Surrogate-model predictions

| crystal | theory | remark | result |
|---|---|---|---|
| R-3m TlBiS2(01-12) on Pnma YCuS2(100) | ML-r²SCAN+rVV10 | - | ideal work of separation (W_sep) 0.62 J m-2 |
| fcc Pt (100) on cubic YZn (110) | ML-r²SCAN+rVV10 | - | ideal work of separation (W_sep) 4.88 J m-2 |
| hexagonal Ti (0001) on Heusler Co2MnGe (100) | ML-r²SCAN+rVV10 | - | ideal work of separation (W_sep) 5.45 J m-2 |
| trigonal MgBr2 (0001) on rhombohedral KPrTe2 (0001) | ML-r²SCAN+rVV10 | - | ideal work of separation (W_sep) 0.17 J m-2 |
| hexagonal YCu5 (0001) on cubic SnF3 (100) | ML-r²SCAN+rVV10 | this method failed a lab check: work of separation | ideal work of separation (W_sep) 1.55 J m-2 |
| cubic GaN (110) on tetragonal CdZnTe2 (100) [zincblende (110)] | ML-r²SCAN+rVV10 | - | ideal work of separation (W_sep) 0.98 J m-2 |
| cubic PtSn2 (110) on hexagonal Ti2GaC (0001) | ML-r²SCAN+rVV10 | - | ideal work of separation (W_sep) 3.49 J m-2 |
| tetragonal Cu2ZnGeSe4 (001) on rhombohedral NaLuS2 (10-14) | ML-r²SCAN+rVV10 | - | ideal work of separation (W_sep) 0.78 J m-2 |
| TaN (10-10) (P-62m) on rhombohedral CaSnF6 (01-12) | ML-r²SCAN+rVV10 | this method failed a lab check: work of separation | ideal work of separation (W_sep) 3.02 J m-2 |
| rhombohedral Y2C (10-14) on orthorhombic K2S3 (110) | ML-r²SCAN+rVV10 | this method failed a lab check: work of separation | ideal work of separation (W_sep) 2.46 J m-2 |
| cubic HfPdSn (100) on rhombohedral NaRhO2 (10-14) | ML-r²SCAN+rVV10 | - | ideal work of separation (W_sep) 1.86 J m-2 |
| I4/mcm CuAl2(211) on P4/mbm Nb3Si2(111) | ML-r²SCAN+rVV10 | - | ideal work of separation (W_sep) 3.49 J m-2 |
| C15 ScNi2 (100) on B20 PdGa (100) | ML-r²SCAN+rVV10 | - | ideal work of separation (W_sep) 3.33 J m-2 |
| cubic CoSi (100) on trigonal Mg3Nb6O11 (01-12) | ML-r²SCAN+rVV10 | this method failed a lab check: work of separation | ideal work of separation (W_sep) 2.01 J m-2 |
| rhombohedral Ti8C5 (01-12) on cubic ScPd3 (100) | ML-r²SCAN+rVV10 | - | ideal work of separation (W_sep) 3.26 J m-2 |
| MAX-phase V2GaC (10-10) on cubic Nb3Pt (110) | ML-r²SCAN+rVV10 | - | ideal work of separation (W_sep) 3.16 J m-2 |
| TaN (10-11) (P-6m2) on bcc W (110) | ML-r²SCAN+rVV10 | - | ideal work of separation (W_sep) 4.76 J m-2 |
| Ca (111)–BaWO4 (101) interface | ML-r²SCAN+rVV10 | this method failed a lab check: a work of adhesion's change between two substrates | separation work 0.77 J m-2 |
| hexagonal V2AlC (0001) on cubic LaNi2 (111) | ML-r²SCAN+rVV10 | - | ideal work of separation (W_sep) 3.05 J m-2 |
| tetragonal Ta2Si (112) on hexagonal Hf (0001) | ML-r²SCAN+rVV10 | - | ideal work of separation (W_sep) 4.31 J m-2 |
| orthorhombic PtSi (101) on fcc Al (100) | ML-r²SCAN+rVV10 | - | ideal work of separation (W_sep) 2.62 J m-2 |
| tetragonal Nb4O5 (101) on bcc Ta (110) | ML-r²SCAN+rVV10 | - | ideal work of separation (W_sep) 3.3 J m-2 |
| Fm-3m Au(100) on P63/mmc Zr2InN(0001) | ML-r²SCAN+rVV10 | - | ideal work of separation (W_sep) 4.14 J m-2 |
| I41/amd ZrSiO4(110) on P4/nmm BaHBr(001) | ML-r²SCAN+rVV10 | - | ideal work of separation (W_sep) 0.44 J m-2 |
| hexagonal TiB2 (10-12) on half-Heusler YNiSb (100) | ML-r²SCAN+rVV10 | this method failed a lab check: work of separation | ideal work of separation (W_sep) 3.07 J m-2 |
| P-6m2 LiPd(10-11) on Pnma Ca2Ge(001) | ML-r²SCAN+rVV10 | this method failed a lab check: work of separation | ideal work of separation (W_sep) 1.55 J m-2 |
| MAX-phase Zr2InN (0001) on rock-salt TbAs (100) | ML-r²SCAN+rVV10 | - | ideal work of separation (W_sep) 2.63 J m-2 |
| orthorhombic BaCu2Se2 (100) on tetragonal BaZrN2 (001) | ML-r²SCAN+rVV10 | - | ideal work of separation (W_sep) 1.63 J m-2 |
| rock-salt InTe (100) on orthorhombic CaSO4 (010) | ML-r²SCAN+rVV10 | this method failed a lab check: work of separation | ideal work of separation (W_sep) 0.25 J m-2 |
| orthorhombic Y3Ge5 (011) on tetragonal BaSrTi2O6 (110) [perovskite (100)] | ML-r²SCAN+rVV10 | this method failed a lab check: work of separation | ideal work of separation (W_sep) 2.02 J m-2 |
| P-3m1 Co2AlSi2(01-11) on Pm-3m ScF3(110) | ML-r²SCAN+rVV10 | this method failed a lab check: work of separation | ideal work of separation (W_sep) 0.78 J m-2 |
| tetragonal Pd4Se (100) on monoclinic BiO2 (100) | ML-r²SCAN+rVV10 | this method failed a lab check: work of separation | ideal work of separation (W_sep) 1.72 J m-2 |